compound; space group; theory; interband imaginary permittivity ε″ at 1.5 eV
PdAuZn6; P4/mmm; ML-r2SCAN; 14.6